Estimates, from a fitted model

For each compound: ML-estimated formation enthalpy [eV/atom]; ML-estimated thermal conductivity [W/(m K)]; ML-estimated mean atomic volume [Å³]; ML-estimated polycrystalline bulk modulus [GPa]; ML-estimated Debye temperature [kelvin]
Bi2Ni5 -0.01, 14.7, 14.69, 128, 243
Co(BrO3)3 (P63) -0.19, 2.01, 15.10, 25.5, 252
Sr2As (I4/mmm, no. 139) -1.0, 1.49, 32.4, 39.0, 233
CuI2 -0.23, 1.48, 32.1, 17.6, 134
ErTeI -1.5, 1.55, 37.1, 22.0, 145
ReAgSe4 -0.25, 1.17, 22.0, 44.5, 173
Nb8.1Ni4.9 -0.17, 14.1, 15.22, 212, 375